Estimated by a model fitted to DFT

{"compound": "corundum aluminium oxide", "space_group": "#167", "system": "Te diffusing interstitially, neutral", "method": "ML-estimated HSE06 hybrid DFT", "migration barrier [eV]": 1.54}
{"compound": "4H-carborundum", "space_group": "#186", "system": "S diffusing interstitially, -2 charge state", "method": "ML-predicted r2SCAN meta-GGA", "migration barrier [eV]": 1.76}